crystal	symmetry	method	result
RbGeF5	P4/mmm	ML-r2SCAN, quasi-harmonic to first order	average linear CTE at 300 K (r2SCAN) 30.1 ppm/K
AlZn$_2$Y$_3$	P4/mmm	ML-r2SCAN meta-GGA	average linear thermal expansivity at T = 300 K 12.8 ppm/K
SrRuO3	Pnma	ML-r2SCAN meta-GGA	average linear thermal expansivity at T = 300 K 8.2 ppm/K
V$_2$SiO$_6$	Pnma	ML-r2SCAN, quasi-harmonic to first order	average linear CTE at 300 K (r2SCAN) 6.0 ppm/K
ScHfSmO$_6$	P2$_1$	ML-r2SCAN, quasi-harmonic to first order	average linear CTE at 300 K (r2SCAN) 5.7 ppm/K
V$_3$As	Pm-3n	ML-r2SCAN, quasi-harmonic to first order	average linear CTE at 300 K (r2SCAN) 7.7 ppm/K
Zr2Nb2Fe3Rh9	P21/m	ML-r2SCAN, quasi-harmonic to first order	average linear CTE at 300 K (r2SCAN) 8.7 ppm/K
CaCu3Ti4O12	Im-3	ML-r2SCAN, quasi-harmonic to first order	average linear CTE at 300 K (r2SCAN) 10.7 ppm/K